Within ML-r²SCAN+rVV10, amorphous Ti75Al25 oxynitride with 16% N (remark: a learned potential made the glass) is found to have a tensile modulus of 148 GPa.
Au3Ir on amorphous SiO2 was studied in ML-r2SCAN meta-GGA (remark: a learned potential made the glass), where its work of separation W_sep without relaxation equals 0.1 J/m^2.
Within ML-r2SCAN meta-GGA, the orthorhombic Ta5Co(021) surface in Cmmm is found to have a surface energy of 2.9 J/m^2.
Sc6BeCd2Te4Se8 in P21/c was studied in ML-DD-RSH-CAM with spin-orbit coupling, where its estimated E_gap equals 1.4 eV.
LuSr on amorphous ZrO2 with 4.5 O/nm² between them was studied in ML-r2SCAN meta-GGA (remark: a learned potential made the glass; this method failed a lab check), where its effective work function (EWF) equals 3.5 eV.
a hexagonal LiO(10-12)/cubic SrO(100) stack was studied in ML-r²SCAN+rVV10 (remark: this method failed a lab check), where its work of separation W_sep equals 0.9 J/m^2.
an a-Si0.7Ta0.3O2.15/4H-SiC gate stack was studied in ML-r²SCAN with hybrid band edges (remark: a learned potential made the glass; this method failed a lab check), where its conduction band offset (CBO, Si0.7Ta0.3O2.15 minus 4H-SiC) equals 1.5 eV.
Within ML-r²SCAN+rVV10 with HSE06 band edges, hexagonal CdS(11-20) covered by cubic NbN(100) (remark: this method failed a lab check) is found to have an n-type barrier height of 0.1 eV.
the tetragonal K2RuSn4(001) surface in I4/mcm was studied in ML-RPBE, where its DFT (RPBE) adsorption energy for H* equals 0.1 eV.
Within ML-DD-RSH-CAM, a Rh-for-Hg substitution in orthorhombic HgCd2Te3 in Cmc2_1 (remark: further charges may be stable) is found to have a (-1/0) CTL above the VBM of 1.4 eV.
Within ML-r²SCAN+rVV10, a-Mg0.63Ga0.37O1.185 (remark: a learned potential made the glass) is found to have a tensile modulus of 118 GPa.
the NiAl(110)–Mg-terminated KMgF3(001) (cubic perovskite type) interface was studied in ML-r²SCAN+rVV10 with HSE06 band edges, where its n-type barrier height equals 4.3 eV.
Ca4O3S in P4/mmm was studied in ML-r²SCAN and r²SCAN+rVV10, where its high-frequency dielectric constant equals 3.9.
Within ML-r²SCAN with HSE06 band edges, the 4H-SiC(0001)–Pt2Ge interface (remark: this method failed a lab check) is found to have an n-type barrier height of 1.8 eV.
Within ML-r2SCAN meta-GGA, TaPdP in Pnma is found to have a K_0 of 220 GPa.
MnAu8In2 in Immm was studied in ML-r2SCAN meta-GGA, where its ħω_p equals 5.8 eV.
Within ML-HSE06 hybrid DFT, orthorhombic Lu2ZrO5 in Cmc2_1 is found to have an estimated E_gap of 5.9 eV.
A neutral Ag vacancy in monoclinic Ca2YAgSe4 in P2/m (silver-rich environment) was studied in ML-r2SCAN meta-GGA, where its E_f equals 0.5 eV.
YGa2Ni3 in P4/mmm was studied in ML-r2SCAN meta-GGA, where its K_0 equals 131 GPa.
Within ML-r²SCAN+rVV10, the Re(0001)–SiO2(100) (rutile structure) interface (remark: this method failed a lab check) is found to have a work of separation W_sep of 0.6 J/m^2.
monoclinic BaSrLaBiO6 in Pc was studied in ML-r2SCAN meta-GGA, where its high-frequency dielectric constant equals 4.3.
Within ML-HSE06 hybrid DFT, a Tb-for-Cu substitution in tetragonal AgCuZnSiTe4 in I-4 (remark: further charges may be stable; 4f levels left out) is found to have a (0/+1) CTL above the VBM of 0.7 eV.
the tetragonal Zr6C2Sb(110) surface in P4_2/mnm was studied in ML-r2SCAN meta-GGA, where its work function equals 3.4 eV.
The (210) surface of RbCrP2S7 in C2 was studied in ML-r²SCAN+rVV10, where its ionization potential (IP) equals 5.5 eV.
Sr3Mg4GaSiAgSb5 in R3m was studied in ML-r²SCAN+rVV10, where its ΔE_f equals -0.7 eV atom⁻¹.
orthorhombic Fr4ICl3 in Cmmm (at 300 kelvin) was studied in ML-r²SCAN+rVV10, where its κ_L (isotopically pure) equals 0.6 W/m-K.
Within ML-r2SCAN meta-GGA, hexagonal Hf2U2Ta2C3N4 in P6_3mc is found to have an estimated E_gap of 0.0 eV.
Within ML-DD-RSH-CAM, a K-for-Ba substitution in orthorhombic Ba2Sn in Pnma (remark: further charges may be stable) is found to have a (-1/0) CTL above the VBM of 0.0 eV.
Within ML-r²SCAN+rVV10, a trigonal ZrS2(0001)/InSe(0001) [P6_3/mmc] stack (remark: this method failed a lab check) is found to have a work of separation W_sep of 0.2 J/m^2.
rhombohedral LiErSe2 in R-3m was studied in ML-r2SCAN meta-GGA (remark: 4f levels left out), where its estimated E_gap equals 2.0 eV.
Within ML-r²SCAN+rVV10 with HSE06 band edges, cubic BaF2(111)/cubic KBr(100) is found to have a valence band offset E_v(BaF2) − E_v(KBr) of -2.5 eV.
tetragonal Cu4Au4Zn in I4/mmm was studied in ML-r2SCAN meta-GGA, where its ħω_p equals 7.7 eV.